{"formula": "Sc5TlCuBiSe10", "sg": "R-3m", "xc": "ML-DFT-HSE06", "predicted energy band gap [eV]": 1.55}
{"formula": "RbNa14TlBr8Cl8", "sg": "Fm-3m, #225", "xc": "ML-DFT-HSE06", "predicted energy band gap [eV]": 4.83}
{"formula": "Ba2YTaS6", "sg": "Fm-3m, #225", "xc": "ML-DFT-HSE06", "predicted energy band gap [eV]": 1.25}
{"formula": "Ba3Mg4MoS6O4", "sg": "P-1, #2", "xc": "ML-GW (G0W0@r²SCAN)", "predicted energy band gap [eV]": 2.61}
{"formula": "RuBr2 (ruthenium(II) bromide)", "sg": "P-1, #2", "xc": "ML-DFT-HSE06", "predicted energy band gap [eV]": 1.81}
{"formula": "In3AlTi2Te10", "sg": "Cm, #8", "xc": "ML-DFT-HSE06", "predicted energy band gap [eV]": 0.65}
{"formula": "Sr2RuO5", "sg": "C2/c, #15", "xc": "ML-DFT-HSE06", "predicted energy band gap [eV]": 1.82}
{"formula": "Hf3Ti2Mo4Pd3S18", "sg": "R3m, #160", "xc": "ML-DFT-HSE06", "predicted energy band gap [eV]": 0.38}
{"formula": "MnGa2Zr2Se6", "sg": "C2/m, #12", "xc": "ML-DFT-HSE06", "predicted energy band gap [eV]": 0.65}
{"formula": "LiIn3Al2Te2Se6", "sg": "C2", "xc": "ML-DFT-HSE06", "predicted energy band gap [eV]": 2.14}
{"formula": "Li2Ag11Te2", "sg": "P-3, #147", "xc": "ML-DFT-HSE06", "predicted energy band gap [eV]": 0.00}
{"formula": "YNbCo2In2", "sg": "Pmn2_1, #31", "xc": "ML-DFT-HSE06", "predicted energy band gap [eV]": 0.31}
{"formula": "NaIn2VF6", "sg": "R-3m", "xc": "ML-DFT-HSE06", "predicted energy band gap [eV]": 3.23}
{"formula": "PbYb2Se4", "sg": "Pnma, #62", "xc": "ML-DFT-HSE06", "predicted energy band gap [eV]": 1.01}
{"formula": "Cu16Si8PoSe16S7", "sg": "Pm, #6", "xc": "ML-DFT-HSE06", "predicted energy band gap [eV]": 1.62}
{"formula": "CuTiS3", "sg": "P21/m", "xc": "ML-DFT-HSE06", "predicted energy band gap [eV]": 0.00}
{"formula": "K2NaPt2Se6", "sg": "P31m, #157", "xc": "ML-G0W0 with spin-orbit coupling", "predicted energy band gap [eV]": 1.27}
{"formula": "Zr16Bi8C3N3", "sg": "C222, #21", "xc": "ML-DFT-HSE06", "predicted energy band gap [eV]": 0.00}
{"formula": "ZnCdHgF6", "sg": "P4/m", "xc": "ML-DD-r²SCANH with spin-orbit coupling", "predicted energy band gap [eV]": 6.32}
{"formula": "C13H8AgF3N4O3S2", "sg": "P-1, #2", "xc": "ML-DFT-HSE06", "predicted energy band gap [eV]": 3.27}
{"formula": "BaGeTe2", "sg": "C2/c, #15", "xc": "ML-HSE06+D3", "predicted energy band gap [eV]": 1.90}
{"formula": "ZnSb2O4", "sg": "Cm", "xc": "ML-DFT-HSE06", "predicted energy band gap [eV]": 3.62}
{"formula": "Li3AgO2", "sg": "Ibam, #72", "xc": "an ML model of an optimally tuned hybrid with spin-orbit coupling", "predicted energy band gap [eV]": 3.59}
{"formula": "Mg3MnO4", "sg": "Cmmm, #65", "xc": "ML-DFT-HSE06", "predicted energy band gap [eV]": 4.06}
{"formula": "AlTa3N6", "sg": "Ibca", "xc": "ML-DFT-HSE06", "predicted energy band gap [eV]": 1.72}
{"formula": "Li2SrSn2Te4", "sg": "R-3m, #166", "xc": "ML-DD-r²SCANH with spin-orbit coupling", "predicted energy band gap [eV]": 1.52}
{"formula": "SrSbF5", "sg": "P21/c", "xc": "an ML model of an optimally tuned hybrid with spin-orbit coupling", "predicted energy band gap [eV]": 7.83}
{"formula": "Cs2K(CO3)2", "sg": "C2/m, #12", "xc": "ML-DFT-HSE06", "predicted energy band gap [eV]": 0.00}
{"formula": "La4CuGaP2F2", "sg": "P6_3/mmc, #194", "xc": "ML-DFT-HSE06", "predicted energy band gap [eV]": 0.00}
{"formula": "Cs2Mg4AlGaTe8", "sg": "R-3, #148", "xc": "ML-DFT-HSE06", "predicted energy band gap [eV]": 2.04}
{"formula": "TlBaSeBr", "sg": "R-3m, #166", "xc": "ML-DFT-HSE06", "predicted energy band gap [eV]": 2.85}
{"formula": "Ra3Tm6V2O17", "sg": "P2_1/m, #11", "xc": "ML-DFT-HSE06", "remark": "4f levels left out", "predicted energy band gap [eV]": 3.31}